Zr2N2Se (P63/mmc, no. 194), Ca replacing Se, under the most favorable growth conditions for the defect by ML-r2SCAN with HSE06 band edges (remark: further charges may be stable) => midgap formation energy 2.4 eV
SnGe2O5 (P-3, no. 147), Ba replacing Sn by ML-HSE06 (remark: further charges may be stable) => (+/0) thermodynamic transition level above the valence band edge 0.2 eV
C13H15N3S (P4mm) by ML-r2SCAN => G 4.5 GPa
PbY5Te4 (Immm, no. 71) by ML-r2SCAN+rVV10 => K0 65 GPa
amorphous Mg0.67Ti0.33Ox by ML-r2SCAN with HSE06's shift (remark: a learned potential made the glass; this method failed a lab check) => estimated Tauc bandgap Eg 4.5 eV
Bi5In2Te2 (Cmce), (100) surface by ML-r2SCAN => vacuum work function 4.3 eV
amorphous AlSrOx (Al:Sr = 83:17) by ML-r2SCAN with HSE06's shift (remark: a learned potential made the glass; this method failed a lab check) => estimated Tauc bandgap Eg 5.4 eV
HfTiPd6 (P63/mmc, no. 194), Hf–Pd exchange defect, charge: 0 by ML-r2SCAN => antisite pair formation energy (nearby sites) 2.0 eV
SnTe3 (P21/m), (011) surface by ML-r2SCAN => vacuum work function 4.7 eV
cubic SrO(100)/rhombohedral AlF3(10-14) by ML-r2SCAN+rVV10 with HSE06 band edges => VBM of SrO relative to AlF3 6.4 eV
Cmcm TiSi2(010) on Pnna SnWO4(100), fit 2 by ML-r2SCAN+rVV10 with HSE06 band edges (remark: this method failed a lab check) => electron Schottky barrier 0.2 eV
aluminium monoselenide (P63/mmc, no. 194), neutral vacant Se site, under selenium-rich conditions by ML-r2SCAN+rVV10 => defect formation energy 3.8 eV
lanthanum(II) fluoride (P63/mmc, no. 194) by ML-HSE06+D3 => estimated band gap 1.3 eV
Ba6Al5Cu3N4 (P63/mcm, no. 193) by ML-r2SCAN => bulk resistivity at room temperature 92 uOhm cm
Ir(001)/VB(111) (CrB structure) by ML-r2SCAN+rVV10 (remark: this method failed a lab check) => work of separation (WoS) 5.7 J/m²
Bi(0001)/Li2SiO3(100) (lithium metasilicate structure) by ML-r2SCAN+rVV10 with HSE06 band edges => electron Schottky barrier 4.1 eV